| crystal | functional | remark | valence band offset of the first layer with respect to the second layer [eV] |
|---|---|---|---|
| β-(InxGa1−x)2O3 (x = 0.25)/β-(AlxGa1−x)2O3 (x = 0.625) interface, pseudomorphic on β-Al0.5Ga1.5O3(001) | an ML model of a dielectric-dependent hybrid with spin–orbit coupling | this method failed a lab check | 0.40 |
| β-(AlxGa1−x)2O3 (x = 0.25)/β-(AlxIn1−x)2O3 (x = 0.75) interface, pseudomorphic on β-AlGaO3(010) | an ML model of a dielectric-dependent hybrid with spin–orbit coupling | this method failed a lab check | 0.29 |
| PbZr0.25Ti0.75O3/KNbO3 on KTaO3(001) | an ML model of a dielectric-dependent hybrid with spin–orbit coupling | this method failed a lab check | 0.85 |
| β-(AlxGa1−x)2O3 (x = 0.75)/β-(InxGa1−x)2O3 (x = 0.125) interface, pseudomorphic on β-Al0.75Ga1.25O3(−201) | an ML model of a dielectric-dependent hybrid with spin–orbit coupling | this method failed a lab check | -0.57 |
| BaHfxTi1−xO3 (x = 0.5)/SrHfxTi1−xO3 (x = 0.25) interface, pseudomorphic on BaHf0.5Ti0.5O3(001) | an ML model of a dielectric-dependent hybrid with spin–orbit coupling | this method failed a lab check | -0.21 |
| PbSnO3/NaNbO3 on KTaO3(001) | an ML model of a dielectric-dependent hybrid with spin–orbit coupling | this method failed a lab check | 0.41 |
| PbHfO3/PbZrxSn1−xO3 (x = 0.25) interface, pseudomorphic on KTaO3(001) | an ML model of a dielectric-dependent hybrid with spin–orbit coupling | this method failed a lab check | 0.23 |
| PbSnO3/KNbO3 on SrTiO3(001) | an ML model of a dielectric-dependent hybrid with spin–orbit coupling | this method failed a lab check | 0.58 |